Rough figures, taken from calculations and perturbed at random.

With approximate r²SCAN, the dopant energy at the interface relative to that in bulk GaAs for Si_Al or Si_Ga at the Al$_{0.25}$Ga$_{0.75}$As/GaAs(001) interface (0.78 × 10¹⁴ atoms per square centimeter) is 0.0 eV.
Here the complex binding energy (positive means attraction) for Fermi energy at the conduction band edge for the Si-Ti pair ($\mathrm{Si_{Hf}}$–$\mathrm{Ti_{Hf}}$) in m-HfO$_{2}$ (remark: Si_Hf–Ti_Hf(-4) may not be converged; some electrons of Si_Hf(-2) may be the host's own) is given by approximate HSE06 as about -0.5 eV.
In this work, the E$_{m}$ along [0 1 0] for Sb migration by the interstitial mechanism in Al2O3 (C2/m, θ-phase, charge +5) at the approximate r²SCAN level is 2.58 eV.
For the dopant energy at the interface relative to that in bulk Al$_{0.25}$Ga$_{0.75}$N for As in place of N at the interface of Al0.25Ga0.75N on GaN(0001) (2.85×10¹⁴ per cm²), the approximate r²SCAN value is about -0.3 eV.
The value we adopt for the approximate HSE06 migration energy (E$_{m}$) for three-dimensional transport of Cu migration by the vacancy mechanism in ZnTe (F-43m, zinc-blende, on Zn's site, paired with a vacancy of Zn, charge -2, unpaired electrons: 1) (remark: At the lowest form or the saddle a carrier is only weakly bound, and spreads over much of the supercell) is about 1.48 eV.
What does approximate r2SCAN with HSE06 band edges give for the Schottky barrier Φ$_{p}$ of Nb$_{3}$Ga$_{2}$/ZnO(000-1) (remark: this method failed its lab check)? about 2.55 eV.
Evaluating the dopant energy at the interface relative to that in bulk Si$_{0.5}$Ge$_{0.5}$ for the Si$_{0.5}$Ge$_{0.5}$/Si(001) heterostructure with an interfacial Ge or Si atom replaced by N (1.69 × 10¹⁴ atoms per square centimeter) (remark: another sort of site lies lower; the alloy is an ordered stand-in) with approximate r²SCAN gives -0.3 eV.
The approximate HSE06 result for the complex binding energy (positive means attraction) for neutral defects of the Cl-vacancy pair ($\mathrm{Cl_{O}}$–$\mathrm{v_{O}}$) in corundum (Al$_{2}$O$_{3}$) is 1.92 eV.
For a system consisting of the O-S pair ($\mathrm{O_{P}}$–$\mathrm{S_{P}}$) in zinc-blende GaP (F-43m) (remark: the host may rearrange around O_P–S_P(0)), the approximate r²SCAN metastable trap level E$_{t}$ − E$_{v}$ (1+/0) is about 0.32 eV.
The approximate r²SCAN number for the segregation energy per point defect of the S-doped Cu Σ11(113) grain boundary (substitution at the loose site) is 0.0 eV.
Density functional theory with approximate r2SCAN+rVV10 with HSE06 band edges puts the conduction-band offset (ZrNBr minus ZrSe$_{3}$) for 1L-ZrNBr/1L-ZrSe$_{3}$ at -0.2 eV.
For Sn_Ge at the GaAs/Ge(110) heterointerface (0.73 × 10¹⁴ atoms per square centimeter), we find the approximate r²SCAN band line-up shift (GaAs minus Ge) to be about -0.01 eV.
